| compound | space group | method | hole mass [m_e] |
|---|---|---|---|
| RbScSnSe3 | P-1 | ML-r2SCAN+rVV10 | 0.87 |
| La3O3Se | R-3 | ML-r2SCAN+U | 3.9 |
| Fr3RbLaPaNb4O16 | R3 | ML-r2SCAN | 5.1 |
| Cs2HgPdF6 | Fm-3m | ML-r2SCAN+U | 1.02 |